According to ML-r2SCAN+U+rVV10, Rb<sub>6</sub>Mn<sub>4</sub>TlBr<sub>8</sub>Cl<sub>9</sub> (P1, #1) has an estimated band gap of 1.22 eV. According to ML-r2SCAN+rVV10, Pb2LuTaO6 (P21) has a mean electron effective mass of 0.61 m_e. According to ML-r2SCAN+rVV10, the Al<sub>3</sub>Sc (111)–RuB<sub>2</sub> (210) (ruthenium diboride type) interface (remark: this method failed a lab check) has a work of separation of 3.05 J/m². According to ML-DFT (LDA), Zr<sub>4</sub>FeN<sub>2</sub> (110) (Cmcm, #63) has a work function of 3.46 eV. At the ML-DFT-r2SCAN level, HfRh on BP(001) shows an interface energy of 0.67 J/m². At the ML-DFT-r2SCAN level, a neutral La vacancy in La<sub>6</sub>WO<sub>12</sub> (R-3, #148) (La-rich) shows a formation energy of 12.52 eV. At the ML-HSE06+SOC level, the junction between In<sub>0.4375</sub>Al<sub>0.5625</sub>As<sub>0.4375</sub>P<sub>0.5625</sub> and Al<sub>0.5</sub>Ga<sub>0.5</sub>As<sub>0.25</sub>Sb<sub>0.75</sub> grown on InP(001) (remark: this method failed a lab check) shows an electron barrier from the first layer into the second of 0.32 eV. According to ML-r2SCAN+rVV10, amorphous 54.5SiO<sub>2</sub>·21.2Bi<sub>2</sub>O<sub>3</sub>·24.2MgO (remark: a learned potential made the glass) has a formation energy of -2.43 eV/atom. According to ML-DD-r2SCANH with spin-orbit coupling, LiAl2O2N (Pnnm) has an estimated band gap of 7.25 eV. According to ML-r2SCAN+rVV10, Fm-3m NiSi2(110) on P4/nmm PrOI(001) (remark: this method failed a lab check) has a work of separation of 0.24 J/m². At the ML-DFT-HSE06 level, Mn<sub>2</sub>TiGe<sub>4</sub>O<sub>12</sub> (P4/nbm, #125) shows an estimated band gap of 3.06 eV. According to ML-DFT-r2SCAN, amorphous 47.7Al<sub>2</sub>O<sub>3</sub>·43.8SiO<sub>2</sub>·8.6Sc<sub>2</sub>O<sub>3</sub> (remark: a learned potential made the glass) has an estimated gap with tail states of 4.33 eV. According to ML-HSE06+SOC, the junction between GaAs<sub>1−x</sub>Sb<sub>x</sub> (x = 0.6875) and InAs<sub>1−x</sub>P<sub>x</sub> (x = 0.625) grown on AlP<sub>0.6875</sub>Sb<sub>0.3125</sub>(001) (remark: this method failed a lab check) has an electron barrier from the first layer into the second of -0.52 eV. At the ML-r2SCAN+rVV10 level, the (116) surface of Be3TeSe2 (I-4m2) shows an ionization energy of 5.90 eV. According to ML-DFT-r2SCAN, CuMgVO4 (Cmcm) has a hole mass of 3.6 m_e. According to ML-r2SCAN+rVV10, Ca<sub>4</sub>CoCu<sub>3</sub> (101) (Pm, #6) has a surface energy of 0.80 J/m2. According to ML-r2SCAN+rVV10, amorphous 82.5HfO<sub>2</sub>·5.8Ta<sub>2</sub>O<sub>5</sub>·11.6SiO<sub>2</sub> (remark: a learned potential made the glass) has a Young's modulus of 133 GPa. According to ML-r2SCAN+rVV10, quasi-harmonic to first order, CaSi<sub>2</sub>Sb (P2/c, #13) has a mean linear thermal expansion at 300 K by r2SCAN of 11.8 10⁻⁶/K. At the ML-DFT-r2SCAN level, Na<sub>5</sub>PaO<sub>5</sub> (P-1, #2) shows a hole mass of 7.3 m_e. According to ML-HSE06+SOC, the junction between ZnO and In<sub>0.375</sub>Al<sub>0.1875</sub>Ga<sub>0.4375</sub>N grown on GaN(10−10) (remark: this method failed a lab check) has a hole barrier from the first layer into the second of -0.12 eV. At the ML-DD-RSH-CAM with spin-orbit coupling level, CaTiO<sub>3</sub> (R3m, #160) shows an estimated band gap of 4.95 eV. According to ML-r2SCAN+rVV10, a film of triclinic CaGe<sub>2</sub>O<sub>5</sub> (100) on cubic LaMg<sub>2</sub> (111) (remark: this method failed a lab check) has a work of separation of 3.77 J/m². At the ML-r2SCAN with HSE06 band edges level, the Sc<sub>3</sub>CoC<sub>4</sub>/c-BN (001) contact (remark: this method failed a lab check) shows an electron barrier of 3.14 eV. At the ML-HSE06+SOC level, the junction between In<sub>x</sub>Al<sub>1−x</sub>As (x = 0.625) and Zn<sub>x</sub>Cd<sub>1−x</sub>Se (x = 0.625) grown on InP(001) (remark: this method failed a lab check) shows a hole barrier from the first layer into the second of 0.67 eV.